Estimates, from a fitted model

Columns: ML-estimated elastic constant c12 [GPa]; ML-estimated highest optical phonon frequency [wavenumbers]; ML-estimated volume per atom [Å³]; ML-estimated heat conductivity [W/(m K)]
Cr<sub>3</sub>Hg<sub>3</sub>N<sub>4</sub> | 90, 728, 13.6, 10
Li₇.₆CeAg₀.₄S₆ | 27, 444, 17.6, 1.9
Mn2.21Zn1.79 (P4/mmm) | 56, 257, 14.2, 19
Nb<sub>0.53</sub>S<sub>0.47</sub> | 120, 388, 16.0, 18
Ti0.21V0.79 | 120, 284, 14.6, 15
Ho<sub>0.094</sub>Fe<sub>0.846</sub>O | 120, 619, 10.8, 3.0
Pr5PtSn3 | 42, 159, 28, 2.3
rubidium hexabromoplatinate | 10, 238, 32, 0.65
Ta3.6Hf0.4C2.68 | 140, 690, 12.6, 27
TiN<sub>12</sub> (Fm-3m) | 9, 2433, 15.5, 2.9
ZrHgS<sub>3</sub> | 34, 370, 23, 1.2
Ce(OAg)<sub>3</sub> | 64, 512, 15.7, 1.0
AgCl<sub>0.8</sub>I<sub>0.2</sub> | 35, 163, 24, 0.30
YNiFe<sub>4</sub>Ge<sub>2</sub> | 90, 294, 14.2, 7.6
HfAl<sub>0.59</sub>Cr<sub>1.41</sub> (P6<sub>3</sub>/mmc) | 58, 365, 15.9, 6.3
Sr<sub>0.97</sub>Ca<sub>0.03</sub> | 11, 111, 56, 41